Estimates for ideal, clean interfaces

ML-estimated r2SCAN+rVV10 predicts that F-43m CdTe(100) on F-43m BP(110) has an ideal work of separation of 0.4 J m⁻². ML-estimated r2SCAN+rVV10 gives tetragonal Ba2ZrO4(001) with a half-Heusler niobium iron antimonide (100) overlayer an ideal work of separation of 1.5 J m⁻². ML-estimated r2SCAN+rVV10 predicts that tantalum nitride (11-20) [P-62m] with a tetragonal trinickel phosphide (100) overlayer has an ideal work of separation of 2.3 J m⁻². ML-estimated r2SCAN+rVV10 gives tetragonal MnIr(101) with a cubic nickel monoaluminide (111) overlayer an ideal work of separation of 4 J m⁻². ML-estimated r2SCAN+rVV10 predicts that orthorhombic scandium monogermanide (001) with a tetragonal cobalt distannide (110) overlayer has an ideal work of separation of 1.9 J m⁻². ML-estimated r2SCAN+rVV10 gives Heusler Co2MnSn(100) with an orthorhombic SrNbO3(101) overlayer an ideal work of separation of 3.5 J m⁻². ML-estimated r2SCAN+rVV10 predicts that tetragonal copper gallium sulfide (101) with an orthorhombic Nb3B4(001) overlayer (remark: this method failed a lab check: work of separation) has an ideal work of separation of 2.4 J m⁻². ML-estimated r2SCAN+rVV10 predicts that the Cu3Au(111)/Sn-terminated 211 MAX-structured zirconium tin carbide (0001) interface (remark: this method has passed no lab check, and failed one on pairs that react) has an ideal work of separation of 2.3 J m⁻².